{"compound": "tetragonal Cs2NiH4 (001) surface", "space_group": "I4/mmm", "method": "ML-r²SCAN", "ionization potential [eV]": 2.5}
{"compound": "1L ZrS2 in contact with Mo(110)", "method": "ML-r2SCAN+rVV10 with HSE06 band edges", "remark": "this method failed a lab check", "n-type Schottky barrier height [eV]": 0.6}
{"compound": "BaZr0.5Sn0.5O3/LaScO3 heterostructure, (001) orientation, at the in-plane lattice constant of SrSnO3", "method": "an ML model of a dielectric-dependent hybrid+SOC", "remark": "this method failed a lab check", "valence band offset Ev(BaZr0.5Sn0.5O3) − Ev(LaScO3) [eV]": -0.6}
{"compound": "Al0.5Ga0.5As0.625P0.375/AlP heterostructure, (110) orientation, at the in-plane lattice constant of GaAs", "method": "ML-HSE06+SOC", "remark": "this method failed a lab check", "valence band offset Ev(Al0.5Ga0.5As0.625P0.375) − Ev(AlP) [eV]": 0.5}
{"compound": "orthorhombic ScTi2In3", "space_group": "Cmmm", "method": "ML-r²SCAN", "ΔHf [eV atom⁻¹]": -0.4}
{"compound": "crystalline Ti3BiOs4 on top of a-ZrO2", "method": "ML-r²SCAN", "remark": "a learned potential made the glass; this method failed a lab check", "metal gate effective work function [eV]": 4.0}
{"compound": "La2Pt8Hf", "space_group": "Amm2", "system": "(001) surface", "method": "ML-r²SCAN", "vacuum work function [eV]": 3.9}
{"compound": "PtCoO2(0001) on WS2(0001)", "method": "ML-r2SCAN+rVV10 with HSE06 band edges", "remark": "this method failed a lab check", "n-type Schottky barrier height [eV]": 0.7}